Surrogate-model predictions

Calculations on Hf on Si's site next to interstitial N in alpha-quartz SiO2 (space group P3221) with ML-estimated HSE06 (remark: shallow levels aren't counted) yield a transition level ε(+/0) measured from the VBM of 2.64 eV. With estimated HSE06, we obtain for a Zr–Co defect pair (Zr$_{B}$–Co$_{i}$) in c-BN a pairing energy (isolated defects minus complex) for neutral defects of 2.01 eV. With estimated HSE06, we obtain for a Fe–Fe defect pair (Fe$_{W}$–Fe$_{W}$) in 2H-WSe$_{2}$ a pairing energy (isolated defects minus complex) for neutral defects of 0.22 eV. Calculations on vacancy-assisted diffusion of substitutional Zn on C sites in diamond-cubic C (-1 charge state) with ML-r²SCAN yield a migration barrier of 7.66 eV. Calculations on a B–Mg defect pair (B$_{Ti}$–Mg$_{Ti}$) in tetragonal TiSrO$_{3}$ (space group I4/mcm, #140) with surrogate HSE06 yield a pairing energy (isolated defects minus complex) for (B$_{Ti}$-Mg$_{Ti}$)$^{×}$ from B$_{Ti}^{×}$ + Mg$_{Ti}^{×}$ of 0.77 eV. Calculations on vacancy-assisted diffusion of substitutional Y on Si sites in diamond-cubic Si (-1 charge state) with ML-predicted r²SCAN yield a migration barrier of 2.49 eV. Calculations on Ca on Ga's site next to Ti on Ga's site in zinc-blende GaAs (space group F-43m) with estimated HSE06 yield a pairing energy (isolated defects minus complex) for (Ca$_{Ga}$-Ti$_{Ga}$)$^{×}$ from Ca$_{Ga}$′ + Ti$_{Ga}^{•}$ of 0.4 eV. Calculations on a Pd–F defect pair (Pd$_{Si}$–F$_{i}$) in 4H-SiC with ML-predicted HSE06 yield a pairing energy (isolated defects minus complex) for (Pd$_{Si}$-F$_{i}$)′ from Pd$_{Si}^{×}$ + F$_{i}$′ of 0.73 eV. With surrogate HSE06, we obtain for an As–As defect pair (As$_{In}$–As$_{P}$) in zinc-blende InP (space group F$\bar{4}$3m, #216) a pairing energy (isolated defects minus complex) for (As$_{In}$-As$_{P}$)$^{×}$ from As$_{In}^{×}$ + As$_{P}^{×}$ of 0.53 eV. Calculations on an Ag–Ga defect pair (Ag$_{Ga}$–Ga$_{i}$) in wurtzite GaN (space group P6$_{3}$mc, #186) with surrogate HSE06 (remark: shallow levels aren't counted) yield a transition level ε(2+/+) measured down from the CBM of 3.07 eV. Calculations on Mg on Mo's site next to Re on Mo's site in 2H-MoS2 (space group P63/mmc) with ML-HSE06 (remark: shallow levels aren't counted) yield a transition level ε(0/-) measured from the VBM of 0.18 eV. Calculations on a Ca–Se defect pair (Ca$_{Hf}$–Se$_{O}$) in m-HfO$_{2}$ with surrogate HSE06 yield a pairing energy (isolated defects minus complex) for Fermi energy at mid-gap of 0.37 eV. With estimated r²SCAN, we obtain for migration of the Sb interstitial in diamond-cubic Ge (+1 charge state) a migration barrier of 1 eV. With ML-predicted r²SCAN, we obtain for migration of the Na interstitial in rock-salt MgO (+1 charge state) a migration barrier of 1.03 eV. With ML-HSE06, we obtain for O on S's site next to Si on W's site in 2H-WS2 (space group P63/mmc) a pairing energy (isolated defects minus complex) for Fermi energy at mid-gap of 0.21 eV. Calculations on an Al–Ga defect pair (Al$_{Hf}$–Ga$_{Si}$) in hafnon (HfSiO$_{4}$) with surrogate HSE06 (remark: shallow levels aren't counted) yield a transition level ε(-/2-) measured down from the CBM of 5.74 eV. With ML-r²SCAN, we obtain for migration of the N interstitial in zinc-blende BAs (neutral) a migration barrier of 1.53 eV. Calculations on a Zr–O defect pair (Zr$_{Si}$–O$_{i}$) in beta-Si$_{3}$N$_{4}$ (space group P6$_{3}$/m, #176) with ML-estimated HSE06 yield a pairing energy (isolated defects minus complex) for neutral defects of 0.95 eV. Calculations on a Li–Lu defect pair (Li$_{Al}$–Lu$_{Al}$) in α-Al$_{2}$O$_{3}$ with ML-predicted HSE06 yield a pairing energy (isolated defects minus complex) for Fermi energy at the conduction band edge of 0.23 eV. With estimated HSE06, we obtain for a Mg–N defect pair (Mg$_{Al}$–N$_{i}$) in wurtzite AlN a pairing energy (isolated defects minus complex) for (Mg$_{Al}$-N$_{i}$)$^{×}$ from Mg$_{Al}$′ + N$_{i}^{•}$ of 1.02 eV. With estimated HSE06, we obtain for Ge on In's site next to interstitial Ni in bixbyite In2O3 (space group Ia-3) a pairing energy (isolated defects minus complex) for Fermi level at the host's own trapped hole's level of -0.48 eV. Calculations on vacancy-assisted diffusion of substitutional In on Zn sites in zinc-blende ZnSe (-1 charge state) with ML-predicted r²SCAN yield a migration barrier of 1.53 eV. Calculations on vacancy-assisted diffusion of substitutional B on Ga sites in zinc-blende GaSb (neutral) with ML-predicted r²SCAN yield a migration barrier of 2.06 eV. With surrogate HSE06, we obtain for an As–P defect pair (As$_{O}$–P$_{Sn}$) in rutile SnO$_{2}$ a pairing energy (isolated defects minus complex) for Fermi energy at the valence band edge of -0.01 eV. Calculations on Lu on Ga's site next to a vacancy of Ga in β-Ga2O3 (space group C2/m) with ML-HSE06 yield a pairing energy (isolated defects minus complex) for (Lu$_{Ga}$-V$_{Ga}$)′′ from Lu$_{Ga}^{×}$ + V$_{Ga}$′′ of 0.38 eV. Calculations on vacancy-assisted diffusion of substitutional Mg on Ta sites in bcc Ta with ML-r²SCAN yield a migration barrier of 0.82 eV. With surrogate HSE06, we obtain for a Ge–Ni defect pair (Ge$_{Ti}$–Ni$_{Ti}$) in anatase (TiO$_{2}$) (remark: shallow levels aren't counted) a transition level ε(+/0) measured from the VBM of 0.66 eV. With ML-HSE06, we obtain for a Cd–H defect pair (Cd$_{Zr}$–H$_{i}$) in ZrHfO$_{4}$ (space group Pc, #7) (modeled as an ordered alloy) (remark: shallow levels aren't counted) a transition level ε(-/3-) measured from the VBM of 4.34 eV. With surrogate HSE06, we obtain for W on Ca's site next to interstitial N in CaF2 (space group Fm-3m) (remark: shallow levels aren't counted) a transition level ε(2-/3-) measured from the VBM of 9.31 eV. With ML-estimated HSE06, we obtain for C on Si's site next to P on Si's site in Si2N2O (space group Cmc21) (remark: shallow levels aren't counted) a transition level ε(-/3-) measured from the VBM of 5.95 eV. With surrogate HSE06, we obtain for a Se–Fe defect pair (Se$_{As}$–Fe$_{i}$) in CuAu-I ordered GaInAs$_{2}$ (space group P$\bar{4}$m2, #115) (modeled as an ordered alloy) a pairing energy (isolated defects minus complex) for (Se$_{As}$-Fe$_{i}$)$^{•}$ from Se$_{As}^{•}$ + Fe$_{i}^{×}$ of 0.04 eV. Calculations on migration of the Cr interstitial in cuprite Cu$_{2}$O (+3 charge state) with ML-predicted r²SCAN yield a migration barrier of 0.88 eV.